Approximate values: calculated results with some random noise added.

Question: For a (10-12) GB in Ru with S inserted in interstice 1, what is the segregation energy per defect in approximate LDA (VASP, on a learned potential's structure, mesh ang: 32)? Answer: -1.23 eV.
The value we adopt for the approximate r2SCAN solute-vacancy binding energy (positive if they attract) of vacancy-assisted diffusion of substitutional gold on silver sites in Ag (silver) is 0.06 eV.
With the approximate r2SCAN functional, the migration barrier (along [0 1 0]) for titanium interstitial migration in ordered crystalline IGZO (#10, q = +4) (remark: In r2SCAN a form with the displaced host atom further from the guest, or the host further rearranged, lies up to 0.9 eV below the lowest compact form) works out to about 1.23 eV.
With approximate PBE0, the transition level above valence band (-2/-3) for substitutional titanium on the hafnium site complexed with substitutional lutetium on the hafnium site in m-hafnium oxide is about 6.05 eV.
The entry for tellurium sitting on arsenic or phosphorus sites where the In0.5Al0.5As layer meets the underlying InP(001) (1.43 x 10^14 cm^-2) records the approximate r2SCAN segregation energy (from the interior of InP) as about 0.0 eV.
The hole barrier from the lower sheet into the upper that approximate r²SCAN+rVV10 with HSE06 band edges assigns to 1L-phosphorene/1L-PbBi2Te4 (remark: this method failed a lab check: barrier for holes) is about -0.1 eV.
Turning to a substitutional P impurity (Ge or Si site) at the Si0.5Ge0.5-on-Si(110) interface (1.19 x 10^14 cm^-2) (remark: the alloy is an ordered stand-in), the approximate r2SCAN partition energy (inside Si0.5Ge0.5 less inside Si) amounts to about 0.0 eV.
Question: For substitutional phosphorus on the silicon site complexed with substitutional germanium on the silicon site in quartz (silica) (#154), what is the binding energy (positive if they attract) (between neutral defects) in approximate HSE06? Answer: 0.64 eV.
The approximate r2SCAN data give the migration barrier (in all three dimensions) for vacancy-assisted diffusion of substitutional hafnium on indium sites in InP (indium phosphide) (q = -2) as about 1.68 eV.
Property: metastable transition level above valence band (+1/0); system: substitutional nitrogen on the oxygen site complexed with substitutional nitrogen on the oxygen site in θ-alumina; approximate HSE06 value: about 0.8 eV.
The entry for vacancy-assisted diffusion of substitutional strontium on hafnium sites in polar orthorhombic hafnium oxide (#29, q = -6) records the approximate r2SCAN top of the highest hop in which the guest moves as about 2.57 eV.
The entry for an In0.625Ga0.375As0.8125P0.1875/InAs0.375P0.625 heterostructure on a (110) InP substrate records the approximate HSE06+SOC electron barrier from the first layer into the second as 0.0 eV.
With the approximate r2SCAN functional, the binding energy (positive if they attract) (Lu_Hf(-1) + Sr_Hf(-2) → Lu_Hf–Sr_Hf(-3)) for substitutional strontium on the hafnium site complexed with substitutional lutetium on the hafnium site in monoclinic hafnium oxide works out to about -0.05 eV.
In this work, the unrelaxed work of separation for the 1L-WSSe (Se side down)/TaN(110) interface at the approximate r²SCAN+rVV10 level is about 1.8 J/m².
For Pm-3m Sc3InN(100) on Cmcm NiB(010), we find the approximate r²SCAN+rVV10 work of separation to be about 2.37 J/m².
